Machine-learning estimates, not calculations

With surrogate hybrid DFT (HSE06), we obtain for a lutetium–sodium defect pair (Lu_Hf–Na_Hf) in polar orthorhombic hafnium oxide (space group Pca21) an E_bind ((Lu_Hf-Na_Hf)^{+} formed from Lu_Hf^{0} + Na_Hf^{+}, energy released on pairing) of 0.69 eV.
With ML-predicted hybrid DFT (HSE06), we obtain for a complex of a strontium-for-tungsten substitution and vanadium at an interstitial site in 2H-tungsten diselenide (remark: shallow levels aren't counted) a charge-state transition level (0/+) referenced to the VBM of 0.29 eV.
Calculations on interstitial chromium diffusion in tetragonal zirconia (triply positive) with ML-hybrid DFT (HSE06) yield a migration barrier of 2.55 eV.
With ML-estimated hybrid DFT (HSE06), we obtain for interstitial Cu next to interstitial Fe in diamond cubic Si (space group Fd-3m) (remark: shallow levels aren't counted) a charge-state transition level (0/+) referenced to the VBM of 0.92 eV.